Machine-learning estimates, not calculations

Crystal & Functional & Remark & Work of separation W_sep [J/m²] \\
\hline
Ba2ZnBi2(110)/CaIn2P2(0001) interface & surrogate r²SCAN+rVV10 & - & 1 \\
PtTe2(0001)/Na2Se(111) interface & surrogate r²SCAN+rVV10 & this method failed a lab check: work of separation & 0.3 \\
V2AlC(10-10)/Sr3BiN(110) interface & surrogate r²SCAN+rVV10 & this method failed a lab check: work of separation & 1 \\
MgCu2(111)/TbN(100) interface & surrogate r²SCAN+rVV10 & this method failed a lab check: work of separation & 1.8 \\
GdNbO4(010)/YCuO2(10-10) interface & surrogate r²SCAN+rVV10 & - & 1.3 \\
Au(110)/Sr2GeSe4(100) interface & surrogate r²SCAN+rVV10 & this method failed a lab check: work of separation & 0.9 \\
PtS(001)/hexagonal CdS(11-20) interface & surrogate r²SCAN+rVV10 & - & 0.9 \\
P-6m2 TaN(11-20) on I4/mcm Ta5Ge3(101) & surrogate r²SCAN+rVV10 & - & 4.6 \\